{"formula": "Ca4GeS5(010) surface", "sg": "Cm, monoclinic", "case": "from the bulk band edges", "xc": "ML-r²SCAN+rVV10", "ionisation energy [eV]": 4.51}
{"formula": "CaBiAgSe3(100) surface", "sg": "P2_1/m, monoclinic", "case": "from the bulk band edges", "xc": "ML-hybrid DFT (HSE06)", "ionisation energy [eV]": 5.11}
{"formula": "aluminum trifluoride(100) surface", "sg": "C2/c, monoclinic", "case": "from the bulk band edges", "xc": "ML-hybrid DFT (HSE06)", "ionisation energy [eV]": 12.06}
{"formula": "LiZnF6(01-12) surface", "sg": "R-3, rhombohedral", "case": "from the bulk band edges", "xc": "ML-hybrid DFT (HSE06)", "ionisation energy [eV]": 10.36}
{"formula": "K3BS3(001) surface", "sg": "P2_1/c, monoclinic", "case": "from the bulk band edges", "xc": "ML-hybrid DFT (HSE06)", "ionisation energy [eV]": 4.29}
{"formula": "CsCdUSe3(110) surface", "sg": "Cmcm, orthorhombic", "case": "from the bulk band edges", "xc": "ML-r²SCAN+rVV10", "ionisation energy [eV]": 3.10}
{"formula": "calcium tungsten oxide(11-21) surface", "sg": "P-62m, hexagonal", "case": "from the bulk band edges", "xc": "ML-hybrid DFT (HSE06)", "ionisation energy [eV]": 8.56}
{"formula": "Sr2MgTi2O7(100) surface", "sg": "P-42_1m, tetragonal", "case": "from the bulk band edges", "xc": "ML-DFT (r2SCAN)", "ionisation energy [eV]": 6.39}
{"formula": "FeAl2S4", "sg": "P-3m1", "case": "(0001) surface, from the bulk band edges", "xc": "ML-hybrid DFT (HSE06)", "ionisation energy [eV]": 5.16}
{"formula": "Bi4Ta2O11(201) surface", "sg": "P-1, triclinic", "case": "from the bulk band edges", "xc": "ML-hybrid DFT (HSE06)", "ionisation energy [eV]": 6.81}
{"formula": "AgBr2", "sg": "Pbca", "case": "(100) surface, from the bulk band edges", "xc": "ML-DFT (r2SCAN)", "ionisation energy [eV]": 6.52}
{"formula": "lanthanum scandate(10-11) surface", "sg": "P6_3/mmc, hexagonal", "case": "from the bulk band edges", "xc": "ML-DFT (r2SCAN)", "ionisation energy [eV]": 4.61}